| formula | space group | functional | remark | result |
|---|---|---|---|---|
| B2 NdHg(100)/tetragonal AlGaAs2(001) [zincblende (100)] interface | - | ML-r²SCAN+rVV10 with HSE06 band edges | this method failed a lab check; 4f levels left out | Ec − EF at the interface 0.73 eV |
| P4/nmm NdSF(001) on I23 Bi12SiO20(110) | - | ML-r²SCAN+rVV10 with HSE06 band edges | 4f levels left out | band offset VBM(film) − VBM(substrate) 0.18 eV |
| MgPr2IrO6 (magnesium praseodymium iridium oxide) | #14 | ML-hybrid DFT (HSE06) | 4f levels left out | predicted electronic band gap 1.48 eV |
| C10H10I2O6 | Cc | ML-r²SCAN+rVV10 | - | hole mass 5.3 m_e |